These calculated values have been blurred a little, so none is exact

Compound & Symmetry & Case & Theory & Remark & Result \\
\hline
crystalline InGaZnO4, with Ga and Zn ordered in rows & - & Hf on In's site next to a vacancy of In & approximate HSE06 & Hf_In–v_In can rearrange into a lower defect & E(-1/-2) − E_VBM 1.45 eV \\
A-La2O3 & - & Hf_La substitution paired with Si at a La site & approximate HSE06 & - & pair binding energy at total charge +2 0.56 eV \\
AlAs & F-43m & interstitial He, q = 0, zinc-blende & approximate r2SCAN & - & rate-limiting migration barrier (in all three dimensions) 1.2 eV \\
monoclinic ZrO2 & P21/c & C_O substitution & approximate HSE06 & - & transition level above valence band (+3/-2) 3.16 eV \\